SbSe$_{2}$ (C2/m) (300 K) was studied in ML-r2SCAN+rVV10, where its coherence contribution to lattice thermal conductivity in percent equals 11.5.

Within ML-r²SCAN, Mg$_{6}$RhGa$_{2}$ (P$\bar{6}$2m) is found to have an intensity reflection coefficient at 550 nm of 70.8 %.

Pt4Cu8In (Pmm2) was studied in ML-r²SCAN, where its real part of the dielectric function at 633 nm equals -8.9.

Within ML-r²SCAN, Lu2SbN (P4/nmm) is found to have an intensity reflection coefficient at 633 nm of 35.9 %.